# Surrogate-model predictions for real and hypothetical materials

When SrAl2Ge2O8 [P-1] is calculated with ML-r2SCAN, the ν of the strongest IR band is 827 1/cm.